Estimated by a model fitted to DFT

| formula | space group | system | functional | remark | result |
|---|---|---|---|---|---|
| zinc-blende GaAs | F-43m | Si at a site normally held by As and substitutional Al on the Ga site on neighbouring sites | ML-predicted HSE06 | - | pair binding energy at total charge -1 -0.1 eV |
| 3C-SiC | - | vacancy on the silicon site next to interstitial iron | ML-estimated HSE06 | - | energy lowering upon pairing, v_Si(-1) + Fe_i(0) → v_Si–Fe_i(-1) 3.32 eV |
| monoclinic HfO2 | P21/c | Sn on Hf's site next to interstitial H | ML-estimated HSE06 | shallow levels aren't counted | +1/-1 level relative to the VBM 3.9 eV |
| HfZrO4 | Pc | Re occupying one Hf site next to the Fe-on-Zr substitution, an ordered alloy | surrogate HSE06 | shallow levels aren't counted | -3/-4 transition level relative to the CBM (downward) 0.47 eV |
| HfSiO4 | I41/amd | La on Hf's site next to interstitial vanadium (V, which isn't a vacancy) | ML-HSE | - | binding energy (positive if they attract) (La_Hf(-1) + vanadium_i(-1) → La_Hf–vanadium_i(-2)) 0.04 eV |
| silicon | - | Ni at an interstitial site and Na at an interstitial site side by side | ML-estimated HSE06 | - | binding energy with the Fermi level at mid-gap 0.06 eV |
| h-BN | P63/mmc | extra Co atom between lattice sites with La occupying one B site as its nearest neighbour | ML-HSE06 | - | binding energy (positive if they attract) (Fermi level at the conduction band's bottom) 1.63 eV |
| α-Al2O3 | - | nearest-neighbor pair of a fluorine atom at an interstitial site and interstitial aluminum | ML-predicted HSE06 | shallow levels aren't counted | thermodynamic +3/+2 level above the valence band 0.33 eV |
| wurtzite AlN | - | selenium replacing a nitrogen atom next to a chlorine atom at an interstitial site | ML-predicted HSE06 | - | binding energy (positive if they attract) (Se_N(+1) + Cl_i(+1) → Se_N–Cl_i(+2)) -0.38 eV |
| β-Ga2O3 | - | Fe substituting for Ga and Si on the Ga sublattice side by side | surrogate HSE06 | - | binding energy evaluated at the conduction band's bottom 0.47 eV |
| bixbyite In2O3 | - | Ag_In-Ni_In pair | estimated HSE06 | - | binding energy (positive if they attract) (Ag_In(0) + Ni_In(+1) → Ag_In–Ni_In(+1)) 0.65 eV |
| alpha-quartz GeO2 | P3121 | Mo_Ge substitution next to substitutional S on the O sublattice | ML-predicted HSE06 | shallow levels aren't counted | thermodynamic charge transition level (+1/0) from the valence band 3.14 eV |
| zinc-blende InP | F-43m | Lu substituting for In paired with Ti replacing an In atom | ML-estimated HSE06 | shallow levels aren't counted | transition level above valence band (+1/0) 1.04 eV |
| α-quartz SiO2 | - | complex of Re in place of one Si atom and Sn at a Si site | surrogate HSE06 | shallow levels aren't counted | thermodynamic +1/0 level above the valence band 4.16 eV |
| Si3N4 | - | Br(N) diffusing via V(N) carrying total charge +3, β-phase | surrogate r2SCAN | - | rate-limiting migration barrier 4.79 eV |
| wurtzite ZnO | - | nearest-neighbour configuration of the Li_Zn substitutional defect and an extra F atom between lattice sites | ML-predicted HSE06 | shallow levels aren't counted | transition level above valence band (0/-1) 0.95 eV |
| diamond | - | complex of a selenium atom occupying a carbon site and tin substituting for carbon | ML-estimated HSE06 | shallow levels aren't counted | depth of the +1/0 level below the CBM 2.25 eV |
| alpha-Ge | - | substitutional Al on the Ge site adjacent to Zn at a site normally held by Ge | estimated HSE06 | - | energy released by the reaction Al_Ge(-1) + Zn_Ge(-2) + 2 h⁺ → Al_Ge–Zn_Ge(-1) -0.13 eV |
| monoclinic ZrO2 | - | complex of substitutional Mn on the Zr sublattice and a Ta atom occupying a Zr site | ML-predicted HSE06 | - | binding energy (positive if they attract) (Mn_Zr(+1) + Ta_Zr(+1) → Mn_Zr–Ta_Zr(+2)) -0.06 eV |
| Si2N2O | - | C_N-V_N pair in charge state +2, orthorhombic | ML-predicted r2SCAN | - | migration barrier 3.67 eV |
| fluorite CaF2 | - | Zr_Ca–V_Ca pair, q = 0 | surrogate r2SCAN | - | rate-limiting migration barrier 2.86 eV |
| In0.5Ga0.5As, with In and Ga in alternate (001) planes (the real alloy is mostly random) | - | Ni on the Ga site next to P on the As site | ML-HSE06 | - | fixed-charge binding energy (q = -1) 0.03 eV |
| wurtzite GaN | - | interstitial Be next to interstitial Na | ML-estimated HSE06 | shallow levels aren't counted | +3/+1 transition level relative to the CBM (downward) 0.31 eV |
| hexagonal La2O3 | P-3m1 | N_O substitution beside Mg substituting for La | ML-HSE06 | shallow levels aren't counted | -1/-2 ionization level above the VBM 2.56 eV |